Estimated by a model fitted to DFT

When tetragonal PaAs2(001) deposited on orthorhombic SrNbO3(101) is calculated with ML-estimated r²SCAN+rVV10, the work of interfacial separation is 1.8 J/m².